Within ML-r2SCAN, Nd3AgSnSe7 (space group P63) is found to have a maximum longitudinal piezoelectric voltage coefficient of 140 mV m/N.
monoclinic Hg2(CH2)Br2 (space group C2/m, monoclinic) (T/K = 300) was studied in ML-r2SCAN, where its heat-carrier mean free path (median) equals 7 nm.
CuMg2GaTe4 (space group I-42m) was studied in ML-r2SCAN+rVV10, where its rate of change of the band gap with pressure equals 74 meV/GPa.
V_Ge in rhombohedral CaGeO3 (space group R-3, rhombohedral) (under the most favorable growth conditions for the defect) was studied in ML-r2SCAN with HSE06 band edges (remark: further charges may be stable), where its defect formation energy at the valence band maximum (q = +1) equals 5.2 eV.
cubic Gd4Si3 (110) (space group I-43d, cubic) was studied in ML-r2SCAN, where its mean tensile surface stress (τ_11 + τ_22)/2 equals 0.3 N/m.
Within ML-HSE06, monoclinic F20Mn6NaV (space group C2/c, monoclinic) is found to have a predicted minimum direct band gap of 1.5 eV.
Im-3m Fe(110) on top of I4/mcm Ta2B(211) was studied in ML-r2SCAN+rVV10, where its ΔΦ (Fe relative to Ta2B) equals 0.3 eV.
Within ML-r2SCAN shifted to the HSE06 gap, tetragonal HO18P4Sc3Sr3 (space group P-4m2, tetragonal) is found to have a lowest photon energy with direct absorption coefficient α_dir ≥ 1 μm⁻¹ of 6.7 eV.
Ag5RhPt6 (space group Immm) was studied in ML-r2SCAN, where its cohesive energy per atom with spin-orbit coupling (SOC) equals 4.2 eV atom⁻¹.
cubic Cr2O4Sr (space group Fd-3m, cubic) was studied in ML-r2SCAN+U shifted to the HSE06 gap, where its direct optical absorption coefficient α at λ = 589 nm equals 0 per μm.
monoclinic Ba5Ca3Cd3Sb10Sr3 (space group Cm, monoclinic) (T/K = 300) was studied in ML-r2SCAN+rVV10, where its lattice thermal conductivity equals 1.0 W/m·K.
monoclinic CaP2Pd7Sn2 (space group Pm, monoclinic) was studied in ML-r2SCAN, where its largest principal value of ω_p equals 4.2 eV.